Estimates for ideal, clean interfaces

F-43m CuCl(110) on Pmc21 AlInN2(100) [wurtzite (11-20)]; ML-r²SCAN+rVV10; work per unit area to separate the interface into two free surfaces: 1.11 J/m^2
Pm$\bar{3}$m YMg(100) with an I4$_{1}$/amd Mo$_{2}$N(001) overlayer; ML-r²SCAN+rVV10; work per unit area to separate the interface into two free surfaces: 2.71 J/m^2
interface between Mg(0001) and orthorhombic perovskite-structured LaScO$_{3}$(100); ML-r²SCAN+rVV10 (remark: this method failed a lab check: a work of adhesion's change between two substrates); reversible work per unit area to separate the interface into two free surfaces: 1.01 J/m^2
Pm$\bar{3}$m LaPd$_{3}$(110) with a C2/m Nb$_{6}$C$_{5}$(110) overlayer; ML-r²SCAN+rVV10; work per unit area to separate the interface into two free surfaces: 3.26 J/m^2
Fddd TiGe$_{2}$(001) with a P6$_{3}$/mcm Y$_{5}$Si$_{3}$(0001) overlayer; ML-r²SCAN+rVV10; work per unit area to separate the interface into two free surfaces: 2.28 J/m^2
Pm-3m Ni3Si(111) on Pm-3m SmRh(110); ML-r²SCAN+rVV10; work per unit area to separate the interface into two free surfaces: 3.21 J/m^2
R$\bar{3}$c Ni$_{3}$C(10$\bar{1}$4) with a Pm$\bar{3}$m ThTe(110) overlayer; ML-r²SCAN+rVV10; work per unit area to separate the interface into two free surfaces: 3.44 J/m^2
Im-3m Ta(110) on P63/mcm Y5Si3(0001); ML-r²SCAN+rVV10; work per unit area to separate the interface into two free surfaces: 3.21 J/m^2